Machine-learning estimates, not calculations

compound, method, remark, work of separation W_sep [J/m^2]
Fm-3m Ag(111) on Pbam Y4C5(010), ML-predicted r²SCAN+rVV10, -, 1.9
cubic lanthanum monosulfide (100) grown on NaCl-type thorium monoselenide (100), ML-predicted r²SCAN+rVV10, -, 1.5
MAX-phase Ti₂AlN (10-10) grown on delafossite PtCoO₂ (01-12), ML-predicted r²SCAN+rVV10, -, 2.1
platinum (111)/TaN-terminated tungsten carbide-type tantalum nitride (10−11), ML-predicted r²SCAN+rVV10, "this method has passed no lab check, and failed one on pairs that react", 3.7